Surrogate-model predictions

With ML-estimated HSE06, we obtain for C on O's site next to W on Hf's site in monoclinic HfO2 (P21/c) (remark: shallow levels aren't counted) a ε(+4/0) above the valence band maximum of 2.34 eV.

Calculations on an interstitial O atom and the Au_Si substitutional defect side by side in 3C-SiC with ML-predicted HSE06 (remark: shallow levels aren't counted) yield a -1/-2 ionization level above the VBM of 2.01 eV.